Surrogate-model predictions

Compound & Symmetry & System & Method & Binding energy (positive if they attract) (N_i(-3) + Ni_i(0) → N_i–Ni_i(-3)) [eV] \\
\hline
monoclinic HfO2 & P21/c & complex of a single N interstitial and the Ni_i defect at nearest-neighbour separation & estimated HSE06 & 0.75 \\